{"formula": "hexagonal Ti8Ga2SnC4", "sg": "P-6m2", "xc": "ML-r2SCAN meta-GGA", "plasma frequency [eV]": 3.6}
{"formula": "monoclinic Sc6AsTe3Se2", "sg": "C2/m", "xc": "ML-r2SCAN meta-GGA", "plasma frequency [eV]": 2.8}